To the reader: each result here is what a machine-learned model estimates the named functional would give, not a calculation or measurement. Some random noise has been added.

If ML-predicted r2SCAN is used for an extra Pt atom between lattice sites at the buried interface of LaGe-covered Ge(001) (remark: an idealized interface), the resulting energy of segregation (dopant at the optimal interface site minus dopant in the semiconductor) is -2.84 eV.
ML-predicted r2SCAN predicts the bulk-to-interface transfer energy (dopant energy at the best interface site minus that in the semiconductor) for the HfH2/Si(001) interface with a single Pt interstitial (remark: an idealized interface) to be about -2.6 eV.
Note that the ML-predicted r2SCAN best-site segregation energy for the Co interstitial at the interface of Sc5Si3 on SiGe(001) (remark: an idealized interface) is -2.4 eV.
Our ML-predicted r2SCAN estimate of the interface segregation energy (lowest-energy interface site minus semiconductor bulk site) for a single Fe interstitial at the interface of amorphous Ta0.6Si0.4O2.3 on Si(001) (remark: an idealized interface; a learned potential made the glass) is 0.0 eV.
The ML-predicted r2SCAN functional places the dopant segregation energy (best interface site relative to the semiconductor interior, negative if the interface is preferred) for an interstitial Cr atom sitting between the Na (bcc) film and the SiGe(001) surface (remark: an idealized interface) at -1.4 eV.
We consider In substituting for Si at the boundary between Si(001) and a film of ScB2 (relaxed from COD 1510831) (remark: an idealized interface), for which the ML-predicted r2SCAN dopant segregation energy (best interface site relative to the semiconductor interior, negative if the interface is preferred) is -1.52 eV.
Modelling the Cr interstitial at the boundary between Si(001) and a film of ScRh3 (relaxed from COD 2310176) (remark: an idealized interface) with ML-predicted r2SCAN, one finds that the segregation energy (energy change on moving the dopant from inside the semiconductor to its most stable interface site) is -1.3 eV.
We consider the As_Ge substitutional defect at the interface of Ge(111) with an overlayer of MoAl5 (remark: an idealized interface), for which the ML-predicted r2SCAN segregation energy (energy change on moving the dopant from inside the semiconductor to its most stable interface site) is -1.7 eV.
ML-predicted r2SCAN interface segregation energy (lowest-energy interface site minus semiconductor bulk site) for S substituting for Ge at the Sc (hcp)/Ge(111) interface (remark: an idealized interface): -4.6 eV.
